Estimates only: a machine-learned model predicted what each named method would give, and no value below is a calculation or measurement. Some random noise has been added.

Entry for CuPd(110) on LaAlO3(10-14) (rhombohedral perovskite structure) with H at a coverage of 2/3 ML where the two meet (remark: this method failed a lab check: a work of adhesion's change between two substrates): estimated r2SCAN+rVV10 relaxed work of separation = 1.3 J/m2.
For Si on the Te sublattice with Y at a site normally held by Te as its nearest neighbour in monolayer MoTe2, the pair binding energy (energy of the isolated neutral defects minus that of the neutral pair) at the estimated HSE06 level of theory is 1.0 eV.
Estimated binding energy (cost of moving the two defects far apart, all species neutral) for Mn substituting for Ti and the Li-on-Sr substitution in adjacent positions in the tetragonal SrTiO3 lattice (estimated HSE06): about 0.5 eV.
Turning to Co(0001) on SiO2(101) (α-cristobalite structure) with 2.4 atoms/nm² of Si trapped beneath the film (remark: not checked against measurements), the estimated r2SCAN relaxed separation energy per unit area amounts to 0.0 J/m2.
The estimated r2SCAN functional places the segregation energy (best interface site versus semiconductor bulk, negative values favour pile-up) for the Ta2C (relaxed from COD 8101059)/Si(001) heterointerface hosting the Sc_i defect (remark: an idealized interface) at -2.5 eV.
Q: What is the estimated HSE06 complex binding energy (sum of the two neutral formation energies minus that of the neutral pair) for a single W interstitial with Ni at a site normally held by Si as its nearest neighbour in 4H-SiC? A: 6.4 eV.
Result for a layer of In(101) on a substrate of 4H-type SiC(11-20) with 3.7e14 atoms/cm² of Zr sandwiched between them (remark: not checked against measurements), estimated r2SCAN level, separation energy per unit area (after relaxation, impurity kept on the side that minimizes the energy): 2.05 J/m².
With the estimated r2SCAN functional, the segregation energy (dopant energy at the best interface site minus that inside the semiconductor) for the Se_Si substitutional defect located at the Si(110)/Mo3Ga (relaxed from COD 4003990) boundary (remark: an idealized interface) works out to -2.49 eV.
The estimated HSE06 number for the sequential binding energy (energy with which the preformed neutral cluster holds one further neutral interstitial) of a complex of one vacancy and three Te on adjoining lattice sites in Ge with an extra Hf atom between lattice sites attached is 1.9 eV.
The neutral binding energy (referenced to the two isolated neutral defects, positive if pairing is favoured) obtained with estimated HSE06 for rock-salt MgO with Ba at a site normally held by Mg sitting right next to one Hf atom in place of a host Mg atom is about 0.83 eV.
Estimated HSE06 predicts the neutral binding energy (referenced to the two isolated neutral defects, positive if pairing is favoured) for an interstitial Co atom and Mn on a host lattice site on neighbouring sites in Si to be 1.98 eV.
Estimated HSE06 | the Au_i defect and substitutional Cd on the Ge site side by side in SiGe | neutral binding energy (referenced to the two isolated neutral defects, positive if pairing is favoured) | about 1.7 eV
According to estimated r2SCAN, the impurity-modified work of separation for a film of Cu(111) on N-ended tungsten carbide-type TaN(0001) with Cl at an areal density of 5.8 nm^-2 at the interface (remark: not checked against measurements) equals about 0.0 J/m2.
In this work, the binding energy for the O monovacancy as a nearest neighbour of Ba on the Al sublattice in α-Al2O3 (remark: all defects neutral) at the estimated HSE06 level is about 7.4 eV.
The estimated HSE06 pair stabilization energy (energy saved by combining two neutral defects into a neutral complex) for a single Au atom replacing Ti and Re on the Sr sublattice in adjacent positions in the tetragonal SrTiO3 lattice is about 3.8 eV.
